Properties predicted by machine learning (not simulated directly).

monoclinic Cr5KSe8 (space group C2/m, #12) / ML-r²SCAN / average linear thermal expansion coefficient at 300 K: 14.7 10⁻⁶/K
Eu5Sc2Si3Ni10Ge5 (space group P1) / ML-r2SCAN, quasi-harmonic to first order / r2SCAN-calculated average linear thermal expansivity at T = 300 K: 11.9 10⁻⁶/K
Ba2Ta4Se3Te5 (space group Pm) / ML-r2SCAN+rVV10, quasi-harmonic to first order / r2SCAN-calculated average linear thermal expansivity at T = 300 K: 9.7 10⁻⁶/K
cubic Ni2O (space group Pn-3m, #224) / ML-r²SCAN / average linear thermal expansion coefficient at 300 K: 5.3 10⁻⁶/K
orthorhombic MgCaGeO4 (space group Pnma, #62) / ML-r²SCAN / average linear thermal expansion coefficient at 300 K: 9.3 10⁻⁶/K
hexagonal As3P7Pd2 (space group P-62m, #189) / ML-r²SCAN / average linear thermal expansion coefficient at 300 K: 7.9 10⁻⁶/K
cubic HfCo2Ge (space group Fm-3m, #225) / ML-r2SCAN, quasi-harmonic to first order / r2SCAN-calculated average linear thermal expansivity at T = 300 K: 9.1 10⁻⁶/K
Ni7As12Rh21 (space group Pm) / ML-r2SCAN, quasi-harmonic to first order / r2SCAN-calculated average linear thermal expansivity at T = 300 K: 10.5 10⁻⁶/K